Compound & Symmetry & System & Functional & Remark & Result \\
\hline
NaSnClF2 & #11 & - & ML-r²SCAN & - & effective mass of electrons 0.85 mₑ \\
RhSnS4 & P2/m & - & ML-r²SCAN & - & room-temperature resistivity 100 μΩ·cm \\
Al2SnTe2C & #216 & - & ML-r²SCAN+rVV10 & - & E_form -0.16 eV per atom \\
C9H4Cl6O4 & #4 & oxygen self-interstitial (O(i)) & ML-r²SCAN with HSE06 band edges & further charges may be stable & ε(0/-) − Ev 2.65 eV \\